{"compound": "amorphous Si₆Sb₈S₈₆ (at.%)", "method": "ML-r2SCAN+D3", "remark": "a learned potential made the glass", "formation energy [eV atom⁻¹]": -0.09}
{"compound": "amorphous SiO₂–Sc₂O₃ (82.4 mol% SiO₂, 17.6 mol% Sc₂O₃)", "method": "ML-r²SCAN", "remark": "a learned potential made the glass", "formation energy [eV atom⁻¹]": -3.11}